compound; space group; system; theory; remark; charge-state transition level (0/-) referenced to the VBM [eV]
Na2BaCuGaSi3; Pmn2_1; Cu vacancy; ML-HSE; further charges may be stable; 0.23
SrZnAsF; P4/nmm; Co-for-Zn substitution; ML-r2SCAN with HSE06 band edges; further charges may be stable; 0.81
silver mercury aluminum telluride (AgHg2AlTe4); I-42m; Ir-for-Al substitution; ML-HSE; further charges may be stable; 0.76
calcium zinc oxide (CaZnO2); Pna2_1; Cu-for-Zn substitution; ML-r2SCAN with HSE06 band edges; further charges may be stable; 3.06
gold(I) chloride (AuCl); I4_1/amd; S-for-Cl substitution; ML-r2SCAN+rVV10 with HSE06 band edges; further charges may be stable; 1.08
Ag2HgSiTe3Se; Cm; Ag vacancy; ML-HSE; further charges may be stable; 0.03
CaAs2O6; P-31m; N-for-O substitution; ML-HSE; further charges may be stable; 3.14
indium gallium nitride (In2GaN3); Cmc2_1; Mn-for-Ga substitution; ML-DD-RSH-CAM; further charges may be stable; 1.33